Within ML-r2SCAN, SrAg2O2 (P-3m1) is found to have a static ε_r of 15.7. Pd2B on ZnS(110) was studied in ML-r2SCAN, where its interfacial energy σ equals 1.00 J m-2.